Compound & Space group & Theory & Result \\
\hline
Ti$_{2}$Hg & P6$_{3}$/mmc & ML-r2SCAN+rVV10, quasi-harmonic to first order & direction-averaged linear expansion coefficient α$_{L}$(300 K) computed with the r2SCAN functional 10.1 ppm/°C \\
Cs$_{2}$MgTe$_{2}$ & P4$_{2}$/mcm & ML-r2SCAN+rVV10, quasi-harmonic to first order & direction-averaged linear expansion coefficient α$_{L}$(300 K) computed with the r2SCAN functional 24.6 ppm/°C \\
Sr$_{12}$La$_{8}$Np$_{5}$C$_{10}$N$_{15}$ & P$\bar{1}$ & ML-r²SCAN & orientation-averaged linear expansion coefficient α(300 K) 9.6 ppm/°C \\
RaSrMg2C4O12 & R3m & ML-r2SCAN, quasi-harmonic to first order & direction-averaged linear expansion coefficient α$_{L}$(300 K) computed with the r2SCAN functional 12.1 ppm/°C \\
Sc3Al2B2 & Cmmm & ML-r2SCAN, quasi-harmonic to first order & direction-averaged linear expansion coefficient α$_{L}$(300 K) computed with the r2SCAN functional 9.5 ppm/°C \\
YMn4Se8 & C2 & ML-r2SCAN, quasi-harmonic to first order & direction-averaged linear expansion coefficient α$_{L}$(300 K) computed with the r2SCAN functional 13.5 ppm/°C \\
Hf3(BO3)4 & I-43d & ML-r2SCAN+U & orientation-averaged linear expansion coefficient α(300 K) 2.0 ppm/°C \\
SrMg$_{2}$Bi$_{2}$ & I4/mmm & ML-r2SCAN+rVV10, quasi-harmonic to first order & direction-averaged linear expansion coefficient α$_{L}$(300 K) computed with the r2SCAN functional 18.6 ppm/°C \\
Al$_{4}$GeO$_{8}$ & C2/m & ML-r²SCAN & orientation-averaged linear expansion coefficient α(300 K) 3.9 ppm/°C \\
ordered Zn$_{1.5}$Mg$_{0.5}$SiO$_{4}$ & R3 & ML-r2SCAN, quasi-harmonic to first order & direction-averaged linear expansion coefficient α$_{L}$(300 K) computed with the r2SCAN functional 1.9 ppm/°C \\
Dy$_{5}$Po$_{2}$Bi$_{4}$Sb$_{8}$Te$_{5}$ & P$\bar{1}$ & ML-r2SCAN+rVV10 & orientation-averaged linear expansion coefficient α(300 K) 12.8 ppm/°C \\
RaGd$_{2}$O$_{4}$ & Pnma & ML-r2SCAN, quasi-harmonic to first order & direction-averaged linear expansion coefficient α$_{L}$(300 K) computed with the r2SCAN functional 10.1 ppm/°C \\
Ba$_{2}$AlAgSe$_{4}$ & P$\bar{1}$ & ML-r²SCAN & orientation-averaged linear expansion coefficient α(300 K) 18.2 ppm/°C \\
Mg$_{6}$Cd$_{2}$GeSe$_{10}$ & I4/mmm & ML-r2SCAN, quasi-harmonic to first order & direction-averaged linear expansion coefficient α$_{L}$(300 K) computed with the r2SCAN functional 17.5 ppm/°C \\
Lu$_{2}$Y$_{2}$C$_{3}$ & P6$_{3}$mc & ML-r2SCAN+rVV10, quasi-harmonic to first order & direction-averaged linear expansion coefficient α$_{L}$(300 K) computed with the r2SCAN functional 6.7 ppm/°C \\
Ti4PdN2 & Cmcm & ML-r2SCAN, quasi-harmonic to first order & direction-averaged linear expansion coefficient α$_{L}$(300 K) computed with the r2SCAN functional 7.6 ppm/°C \\
Na$_{6}$MgBr$_{8}$ & Fm$\bar{3}$m & ML-r2SCAN, quasi-harmonic to first order & direction-averaged linear expansion coefficient α$_{L}$(300 K) computed with the r2SCAN functional 36.0 ppm/°C \\
Sr$_{2}$ThO$_{4}$ & P2$_{1}$/c & ML-r2SCAN, quasi-harmonic to first order & direction-averaged linear expansion coefficient α$_{L}$(300 K) computed with the r2SCAN functional 10.1 ppm/°C \\
NaC$_{3}$ & P$\bar{3}$m1 & ML-r2SCAN+rVV10, quasi-harmonic to first order & direction-averaged linear expansion coefficient α$_{L}$(300 K) computed with the r2SCAN functional 22.8 ppm/°C \\
SrPbTi$_{2}$O$_{6}$ & Fm$\bar{3}$m & ML-r2SCAN+rVV10 & orientation-averaged linear expansion coefficient α(300 K) 11.0 ppm/°C \\
Zr$_{3}$Pt$_{4}$ & R$\bar{3}$ & ML-r2SCAN, quasi-harmonic to first order & direction-averaged linear expansion coefficient α$_{L}$(300 K) computed with the r2SCAN functional 9.2 ppm/°C \\
VRh8C & Pmn21 & ML-r2SCAN, quasi-harmonic to first order & direction-averaged linear expansion coefficient α$_{L}$(300 K) computed with the r2SCAN functional 8.2 ppm/°C \\
Ta$_{10}$Ge$_{6}$C & P$\bar{3}$1m & ML-r2SCAN, quasi-harmonic to first order & direction-averaged linear expansion coefficient α$_{L}$(300 K) computed with the r2SCAN functional 7.3 ppm/°C \\
La$_{12}$Cu$_{5}$Ru$_{5}$ & P$\bar{3}$ & ML-r2SCAN, quasi-harmonic to first order & direction-averaged linear expansion coefficient α$_{L}$(300 K) computed with the r2SCAN functional 11.0 ppm/°C \\
K$_{3}$PuBi$_{3}$As$_{2}$S$_{14}$ & P2$_{1}$ & ML-r²SCAN & orientation-averaged linear expansion coefficient α(300 K) 21.7 ppm/°C \\
VB$_{12}$ & Fm$\bar{3}$m & ML-r²SCAN & orientation-averaged linear expansion coefficient α(300 K) 5.3 ppm/°C \\
CoCrN$_{2}$ & P4/mmm & ML-r2SCAN, quasi-harmonic to first order & direction-averaged linear expansion coefficient α$_{L}$(300 K) computed with the r2SCAN functional 6.5 ppm/°C \\
ZnGa$_{31}$As$_{32}$ & P$\bar{4}$3m & ML-r2SCAN, quasi-harmonic to first order & direction-averaged linear expansion coefficient α$_{L}$(300 K) computed with the r2SCAN functional 6.6 ppm/°C \\
Y$_{4}$AlCu$_{2}$SiNi$_{2}$ & P2/m & ML-r2SCAN, quasi-harmonic to first order & direction-averaged linear expansion coefficient α$_{L}$(300 K) computed with the r2SCAN functional 11.8 ppm/°C \\
Nb$_{2}$Te & P4/nmm & ML-r2SCAN+rVV10 & orientation-averaged linear expansion coefficient α(300 K) 11.7 ppm/°C \\
Zr$_{3}$Tl$_{2}$B$_{4}$ & C2/m & ML-r2SCAN, quasi-harmonic to first order & direction-averaged linear expansion coefficient α$_{L}$(300 K) computed with the r2SCAN functional 9.3 ppm/°C \\
TiNbO$_{4}$ & I4$_{1}$md & ML-r2SCAN+U & orientation-averaged linear expansion coefficient α(300 K) 4.4 ppm/°C \\